Machine-learning estimates, not calculations

| Crystal | Symmetry | Case | Theory | Complex binding energy for Fermi level at the host's own trapped hole's level (isolated defects minus complex) [eV] |
|---|---|---|---|---|
| monoclinic HfO2 | P21/c | S on O's site next to Y on Hf's site | ML-estimated hybrid DFT (HSE06) | 1.39 |